Estimates, from a fitted model

# ML-estimated fundamental gap [eV]; ML-estimated enthalpy of formation [eV/atom]; ML-estimated modulus of rigidity [gigapascals]; ML-estimated optical dielectric constant; ML-estimated thermal conductivity [W/mK]
SAs$_{0.85}$In$_{0.15}$ 2.04 -0.26 10 7.1 1.07
YC$_6$N$_9$ 4.67 0.01 16 3.1 6.2
LiFe$_{0.44}$Mn$_{1.56}$O$_4$ 1.22 -2.03 57 5.5 3.55
RuReO$_4$ 0.42 -1.38 110 13 11.6
BeRb2GeSe4 2.44 -1.00 11 4.4 1.04
Mg0.95Cd0.05S 4.92 -1.69 49 5.1 4.45
Mg$_2$GaAgTe$_4$ (I$\bar{4}$2m, No. 121) 1.87 -0.65 15 6.4 1.41
Ga$_3$Ag$_3$SnSe$_8$ 1.70 -0.50 17 7.0 0.59